Q: What does ML-DFT-r2SCAN give for Bi7Mg7La2Ca14O39 in R3m?
A: The vibrational contribution to the free energy at 100 K is 53.6 meV per atom.

Task: estimate the ML-DFT-r2SCAN result for Li3ScB2O6 in P21/c.
Answer: vibrational contribution to the free energy at 100 K 96.1 meV per atom

Task: estimate the ML-DFT-r2SCAN result for NdGa3(BO3)4 in R32.
Answer: vibrational contribution to the free energy at 100 K 99.0 meV per atom

Q: What does ML-r²SCAN+rVV10 give for HoSeI in Pmmn?
A: The vibrational contribution to the free energy at 100 K is 10.6 meV per atom.

Task: estimate the ML-r²SCAN+rVV10 result for NH8F5 in I41/a.
Answer: vibrational contribution to the free energy at 100 K 192.6 meV per atom

Task: estimate the ML-DFT-r2SCAN result for Cr4As3P in Pmm2.
Answer: vibrational contribution to the free energy at 100 K 36.1 meV per atom

Q: What does ML-DFT-r2SCAN give for VCrO4 in Cmcm?
A: The vibrational contribution to the free energy at 100 K is 79.7 meV per atom.

Q: What does ML-r²SCAN+rVV10 give for GaCuCl4 in Pna21?
A: The vibrational contribution to the free energy at 100 K is 24.8 meV per atom.